Machine-learning estimates, not calculations

We ran ML-estimated DFT-r2SCAN on vanadium migration by the interstitial mechanism in ZrO2 [P21/c] (monoclinic, charge +5) and found that its migration barrier is 1.94 eV. We ran ML-estimated DFT-r2SCAN on Ag migration by the vacancy mechanism in NiSi [Pnma] (orthorhombic, on Si's site, paired with a vacancy of Si) and found that its migration barrier is 1.81 eV.